Properties predicted by machine learning for known or invented materials.

Calculations on Ta3NaO8(101) surface [P21/c] (from the bulk band edges) with ML-HSE06 yield an ionization energy of 9.36 eV.

With ML-HSE06, we obtain for NiVYO5(1-11) surface [P-1] (from the bulk band edges) an ionization energy of 7.81 eV.

With ML-r2SCAN+rVV10, we obtain for the (100) surface of Mg3P2 [Im-3] (from the bulk band edges) an ionization energy of 5.11 eV.

With ML-HSE06, we obtain for the (10-10) surface of Y3GaSnSe7 [P63] (from the bulk band edges) an ionization energy of 5.35 eV.

Calculations on the (103) surface of KNa2NpO5 [Immm] (from the bulk band edges) with ML-r2SCAN yield an ionization energy of 5.20 eV.

Calculations on the (0001) surface of MnSeF6 [R-3] (from the bulk band edges) with ML-r2SCAN+U yield an ionization energy of 7.97 eV.

With ML-HSE06, we obtain for Cu2CaO4(210) surface [Pbcm] (from the bulk band edges) an ionization energy of 7.33 eV.

With ML-r2SCAN+rVV10, we obtain for the (010) surface of Ag2SnTe3 [Cmc21] (from the bulk band edges) an ionization energy of 5.01 eV.

With ML-HSE06, we obtain for the (041) surface of Zn3As2O6 [Pbam] (from the bulk band edges) an ionization energy of 7.25 eV.

Calculations on BiSb3Te2Se4(0001) surface [R-3m] (from the bulk band edges) with ML-r2SCAN+rVV10 yield an ionization energy of 5.01 eV.

With ML-r2SCAN, we obtain for WCaSr2N4(011) surface [Fddd] (from the bulk band edges) an ionization energy of 2.48 eV.

Calculations on the (010) surface of Ca2ScAlTe5 [Cmc21] (from the bulk band edges) with ML-r2SCAN+rVV10 yield an ionization energy of 5.69 eV.

Calculations on MgY2S4(110) surface [Cmc21] (from the bulk band edges) with ML-HSE06 yield an ionization energy of 6.37 eV.

Calculations on AlNaSe2(01-15) surface [R-3m] (from the bulk band edges) with ML-r2SCAN yield an ionization energy of 5.47 eV.

Calculations on B22C7(2-10) surface [P1] (from the bulk band edges) with ML-r2SCAN yield an ionization energy of 5.70 eV.

With ML-r2SCAN+rVV10, we obtain for HgSr2S3(010) surface [Cc] (from the bulk band edges) an ionization energy of 4.96 eV.

Calculations on the (10-11) surface of Li2O2 [P-62m] (from the bulk band edges) with ML-HSE06 yield an ionization energy of 4.78 eV.

With ML-r2SCAN, we obtain for potassium orthogermanate(30-2) surface [P21/c] (from the bulk band edges) an ionization energy of 3.64 eV.

Calculations on SnMg2GeN4(010) surface [Pmn21] (from the bulk band edges) with ML-r2SCAN yield an ionization energy of 5.00 eV.

With ML-HSE06, we obtain for MoLa2CaO7(011) surface [Amm2] (from the bulk band edges) an ionization energy of 6.78 eV.

Calculations on ScYBaTe4(100) surface [P2/m] (from the bulk band edges) with ML-HSE06 yield an ionization energy of 4.12 eV.

With ML-HSE06, we obtain for IrZnF6(110) surface [Cmcm] (from the bulk band edges) an ionization energy of 9.23 eV.

With ML-r2SCAN, we obtain for cadmium metavanadate(001) surface [C2/m] (from the bulk band edges) an ionization energy of 6.76 eV.

With ML-HSE06, we obtain for TiZrZn2O6(121) surface [I4/m] (from the bulk band edges) an ionization energy of 7.83 eV.